Estimates for ideal, clean interfaces

crystal & functional & remark & work of separation [J/m²] \\
\hline
CuZn (110)/W-terminated CuAl2-type W$_2$B (001) interface & surrogate r2SCAN+rVV10 & this method has passed no lab check, and failed one on pairs that react & 3.99 \\
F$\bar{4}$3m GaP (111)B on P6$_3$/mmc Li$_3$As (10$\bar{1}$0) & surrogate r2SCAN+rVV10 & - & 1.09 \\